Machine-learning estimates, not calculations

With ML-estimated HSE06, we obtain for substitutional Si on the O sublattice next to Y at a Hf site in ferroelectric orthorhombic HfO2 (remark: shallow levels aren't counted) a ε(-1/-2) referenced to the valence band edge of 3.64 eV.